{"compound": "aluminium (Al)", "space_group": "Fm-3m", "system": "(100) surface plane", "method": "ML-r2SCAN+rVV10", "surface energy [J/m2]": 1.26}
{"compound": "Ba4RuCu3", "space_group": "Pmm2", "method": "ML-DFT (r2SCAN)", "energy of formation [eV/atom]": 0.07}
{"compound": "ZnTiF6·6H2O", "space_group": "R-3", "method": "ML-r2SCAN+rVV10", "hole mass [m_e]": 10.4}
{"compound": "C18H20In4", "space_group": "R3", "method": "ML-r2SCAN+rVV10", "bulk modulus [GPa]": 12.7}
{"compound": "CaGa3In4", "space_group": "P4/mmm", "method": "ML-DFT (r2SCAN)", "bulk modulus [GPa]": 48.5}
{"compound": "Gd5Y3ThGa7Ir4", "space_group": "Fm-3m", "method": "ML-DFT (r2SCAN)", "shear modulus [GPa]": 42.7}
{"compound": "As4S3", "space_group": "P-1", "method": "ML-evGW0", "predicted band gap [eV]": 3.27}
{"compound": "Cd4ZnS5", "space_group": "R3m", "system": "(12-32) surface", "method": "ML-DFT (r2SCAN)", "ionization energy [eV]": 6.13}
{"compound": "KLi6BiO6", "space_group": "R-3m", "method": "ML-DFT (r2SCAN)", "bulk modulus [GPa]": 84}
{"compound": "interface of β-Al0.25In0.5Ga1.25O3 with β-Al1.5Ga0.5O3, strained to β-In0.25Ga1.75O3 (−201)", "method": "an ML model of a dielectric-dependent hybrid with spin–orbit coupling", "remark": "this method failed a lab check", "electron barrier from the first layer into the second [eV]": 1.09}
{"compound": "Al2HfO5(100) surface", "space_group": "Cmcm", "system": "from the bulk band edges", "method": "ML-DFT (r2SCAN)", "ionization energy [eV]": 6.49}
{"compound": "Y2TiSnO6", "space_group": "R-3", "method": "ML-r2SCAN+rVV10", "shear modulus [GPa]": 46.3}